Machine-learning estimates, not calculations

Formula, Theory, Remark, Work of separation [J/m²]
cubic C(111) on a PbS(100) substrate, ML-predicted r²SCAN+rVV10, -, 2.04
YbHg(110) on a Ru(10-10) substrate, ML-predicted r²SCAN+rVV10, -, 3.22
YPd3(100) on a SrS(100) substrate, ML-predicted r²SCAN+rVV10, this method failed a lab check: work of separation, 1.61
Ac(111) on a CoAl(110) substrate, ML-predicted r²SCAN+rVV10, -, 2.66
ZrNi3(10-10) on a LaCu2(10-11) substrate, ML-predicted r²SCAN+rVV10, -, 3.24
LiPd(10-11) on a CuAl2(110) substrate, ML-predicted r²SCAN+rVV10, -, 2.69
Fm-3m Co2FeGa(100) on Fm-3m CdF2(110), ML-predicted r²SCAN+rVV10, this method failed a lab check: work of separation, 1.84
PtSe2(0001) on a ThRh3(111) substrate, ML-predicted r²SCAN+rVV10, -, 1.89
BaNb7O9(001) on a BaZnF4(010) substrate, ML-predicted r²SCAN+rVV10, this method failed a lab check: work of separation, 0.99
Pnma SrCO3(101) on I-42m NiSi3P4(100), ML-predicted r²SCAN+rVV10, -, 0.64
Ir2P(100) on a ThSe(100) substrate, ML-predicted r²SCAN+rVV10, -, 3.88
HfB12(111) on an YB12(111) substrate, ML-predicted r²SCAN+rVV10, -, 6.65
P-3m1 Co2AlSi2(0001) on Fddd TiGe2(010), ML-predicted r²SCAN+rVV10, -, 2.08
tetragonal MoO2(101) on a LaBO3(100) substrate, ML-predicted r²SCAN+rVV10, this method failed a lab check: work of separation, 1.66
Sb(0001) on a TiGa3(112) substrate, ML-predicted r²SCAN+rVV10, -, 0.92
Fm-3m CoSi2(110) on P63/mmc Mg(10-10), ML-predicted r²SCAN+rVV10, -, 2.43
monoclinic Ga2O3(100) on a KBr(110) substrate, ML-predicted r²SCAN+rVV10, -, 0.34
Ti2AlC(0001) on a CaZn2As2(0001) substrate, ML-predicted r²SCAN+rVV10, this method failed a lab check: work of separation, 2.85
AlNbO4(001) on a ZrSe3(101) substrate, ML-predicted r²SCAN+rVV10, -, 0.29
HfW2(110) on an Ag2F(01-11) substrate, ML-predicted r²SCAN+rVV10, -, 3
Cr5B3(112) on an Y3TaO7(110) substrate, ML-predicted r²SCAN+rVV10, this method failed a lab check: work of separation, 2.85
Pm-3m LaPd3(111) on R-3m PdCoO2(01-12), ML-predicted r²SCAN+rVV10, -, 2.17
GeS(001) on a BaMgF4(010) substrate, ML-predicted r²SCAN+rVV10, -, 0.21
LiZn(110) on a β-Co(110) substrate, ML-predicted r²SCAN+rVV10, -, 3.11
Fm-3m NdSe(100) on P63/mmc Tm(0001), ML-predicted r²SCAN+rVV10, -, 1.68
I4/mmm Pt2Si(112) on Cmcm ZrGe2(021), ML-predicted r²SCAN+rVV10, -, 2.34
Cu(100) on a NiF2(100) substrate, ML-predicted r²SCAN+rVV10, this method failed a lab check: work of separation, 0.75
TaIrTe4(001) on a tetragonal BaTiO3(100) substrate, ML-predicted r²SCAN+rVV10, this method failed a lab check: work of separation, 0.45
SmRh(110) on a Ca3SiO(001) substrate, ML-predicted r²SCAN+rVV10, this method failed a lab check: work of separation, 1.33
TbMg(110) on a MoP(0001) substrate, ML-predicted r²SCAN+rVV10, -, 3.47
ScPd3(111) on a SrMnO3(111) substrate, ML-predicted r²SCAN+rVV10, this method failed a lab check: work of separation, 2.72
Fm-3m Ca(100) on Fm-3m CaF2(110), ML-predicted r²SCAN+rVV10, this method failed a lab check: work of separation, 0.61